Approximate values: calculated results with some random noise added.

For the binding energy (positive if they attract) (Fermi level at mid-gap) for B on Si's site next to C on Si's site in zinc-blende SiGe (F-43m, an ordered alloy) (remark: B_Si–C_Si(-1) can rearrange into a lower defect; B_Si(-1) can rearrange into a lower defect; C_Si(0) can rearrange into a lower defect), the approximate hybrid DFT (HSE06) value is -0.12 eV.
Note on CsCl-type NdCd(110)/perovskite gadolinium scandate (100) (remark: this method failed a lab check: a barrier's change between two metals on one substrate; 4f levels left out): electron barrier with approximate r²SCAN+rVV10 with HSE06 band edges is 1.8 eV.
Our approximate r²SCAN+rVV10 with HSE06 band edges estimate of the conduction offset (film less substrate) for orthorhombic antiperovskite Sr3SiO(100)/cubic cadmium sulfide (110) is about 0.4 eV.
Evaluating the work of separation for Im-3 IrAs3(110) on Pnma LaYO3(100) with approximate r²SCAN+rVV10 gives about 1.33 J/m².
Entry for the GaAs1−xPx (x = 0.4375)/In0.3125Al0.375Ga0.3125As heterojunction (substrate: GaAs(110)): approximate HSE06 with spin–orbit coupling electron barrier from the first layer into the second = about 0.3 eV.
